Estimates, from a fitted model

compound | ML-estimated hardness [GPa]
vanadium carbide (V3C2) = 20.5
cadmium silicide (CdSi8) = 7.5
ScRh3B0.2C0.8 = 5.6
Sc2IrPd5Ru = 3.42
yttrium vanadium boride (YVB4) = 22.0
Ag1.99Cu0.01Zn0.9Fe0.1SnS4 = 2.11
intermetallic Zr1.94Ni2Sn1.06 = 9.9
Mg0.68Co0.12Al0.1Li0.1B2 = 18.0
intermetallic LaMo = 1.95
O0.59Ag0.41 = 4.66
CaCeN2 = 8.0
GaCoNiCr = 4.95
intermetallic LuPd2 = 5.6
hexagonal intermetallic HfNi5Sn2 (P6_3/mmc) = 5.7
C4AlN3 = 4.01
Li0.9Na0.1F = 1.09